compound & space group & functional & cohesive energy E_c [eV atom⁻¹] \\
\hline
Cu3Si2Sn2Rh5 & P63 & ML-r²SCAN & 5.05 \\
rhombohedral CoSnO & R3m, no. 160 & ML-r2SCAN+rVV10 & 4.38 \\
monoclinic Pt₈Au₂Ge & C2/m, no. 12 & ML-r²SCAN & 5.20 \\
MgNi2Bi & P-4 & ML-r2SCAN+rVV10 & 3.56 \\
PdCo2S4 & Fd-3m & ML-r2SCAN+rVV10 & 4.31 \\
Y4Mg2SnS & P2/m & ML-r2SCAN+rVV10 & 4.31 \\
BaZnH4 & R-3 & ML-r2SCAN+rVV10 & 2.59 \\
tetragonal Ra₄Mo₂O & I4/mmm, no. 139 & ML-r2SCAN+rVV10 & 3.44 \\
Zr2Au6Ga & C2/m & ML-r²SCAN & 4.35 \\
triclinic Fe₁₃Ir₂ & P1̄, no. 2 & ML-r²SCAN & 5.07 \\
rhombohedral Ge₅Sb₁₀S₁₂O₈ & R3̄m, no. 166 & ML-r2SCAN+rVV10 & 3.79 \\
orthorhombic PbAl₂Se₂S₂ & Cccm, no. 66 & ML-r2SCAN+rVV10 & 4.17 \\
hexagonal RhOF & P6₃mc, no. 186 & ML-r²SCAN & 4.30 \\
tetragonal YH₃ & I4/mmm, no. 139 & ML-r²SCAN & 3.40 \\
cubic NbAlCuZn & F4̄3m, no. 216 & ML-r²SCAN & 3.97 \\
tetragonal GaV₉Pt₂ & P4/mmm, no. 123 & ML-r²SCAN & 5.07 \\
Ti5WSn2 & P-4m2 & ML-r²SCAN & 4.99 \\
orthorhombic UTiNb₂O₁₀ & Fddd, no. 70 & ML-r²SCAN & 6.74 \\
monoclinic Si₁₃H₁₄O₅ & P2₁, no. 4 & ML-r2SCAN+rVV10 & 4.11 \\
Mg6Si2NF & Fm-3m & ML-r²SCAN & 3.35 \\
tetragonal Cu₂PdAl & P4/mmm, no. 123 & ML-r²SCAN & 4.27 \\
orthorhombic Hf₆VIr₅ & Immm, no. 71 & ML-r²SCAN & 7.40 \\
tetragonal La₂TiPt₃Ge₄ & P4̄m2, no. 115 & ML-r²SCAN & 5.51 \\
monoclinic Pd₂C₃In & Cm, no. 8 & ML-r2SCAN+rVV10 & 5.68 \\